# Output of a DFT surrogate for real and hypothetical materials

With ML-DFT-r2SCAN, we obtain for Sr₂Ag₃Zn₄Sn (No. 115) a L* value of 87.5.
Calculations on Pb₇C₂ (No. 2) with ML-DFT-r2SCAN yield a L* value of 80.1.